Every entry in this file is a machine-learned estimate of what the listed functional would return, not a calculated or measured result. Some random noise has been added.

Within the ML-predicted HSE06 approximation, the defect-pair binding energy for substitutional Be on the Mo site adjacent to an adsorbed Cu atom in monolayer MoSe2 (remark: all defects neutral) takes the value about 2.2 eV.
The work of separation after relaxation obtained with ML-predicted r2SCAN for Ni(111) on corundum-type Ga2O3(0001) with O at 12.4 atoms per nm² where the two meet (remark: not checked against measurements) is about 0.8 J/m².
Density functional theory with ML-predicted HSE06 puts the overall binding energy for a vacancy decorated with one As and two P on adjacent substitutional sites in germanium (remark: all defects neutral) at 4.3 eV.
For the La(001)/Nb2C(01-11) (anti-CdI2 structure) stack with 4.7 atoms/nm² of S between the layers (remark: this method has passed no lab check, and failed one on pairs that react), the ML-predicted r2SCAN+rVV10 work of separation (relaxed separated slabs minus the joined interface, per unit area, with the impurity on its preferred side) is about 2.5 J/m2.
ML-predicted r2SCAN predicts the segregation energy (negative when the best interface site is more stable than a site inside the semiconductor) for an extra F atom between lattice sites at the Hf5Ge3/Si(111) interface (remark: an idealized interface) to be -2.3 eV.
The ML-predicted r2SCAN+rVV10 number for the interfacial work of separation (both surfaces relaxed, impurity retained by the one that binds it more strongly) of Cu(001)/Sb2O3(100) (valentinite structure) with 2.3 atoms of N per square nanometre between film and substrate (remark: this method failed a lab check: a work of adhesion's change between two substrates) is about 0.30 J/m2.
When an interstitial H atom and vanadium on the Ge sublattice on neighbouring sites in SiGe, ordered as zinc blende (the real alloy is random) is treated with ML-predicted HSE06, the defect-pair binding energy (all species neutral, positive for attraction) is about 2.2 eV.
Q: What is the ML-predicted r2SCAN segregation energy (negative when the best interface site is more stable than a site inside the semiconductor) for one Ag atom in an interstitial position at the boundary between Si(001) and a film of amorphous Sc0.9Hf0.1O1.55 (remark: an idealized interface; a learned potential made the glass)? A: about -1.1 eV.
Evaluating the neutral-state binding energy for a single Li interstitial paired with a single Ru atom replacing Ge at nearest-neighbour distance in Ge (Fd-3m) with ML-predicted HSE06 gives about 1.0 eV.
With the ML-predicted r2SCAN functional, the segregation energy for a single B interstitial sitting between the VSi2 (CrSi2 type) film and the Ge(111) surface (remark: an idealized interface) works out to about -4.0 eV.
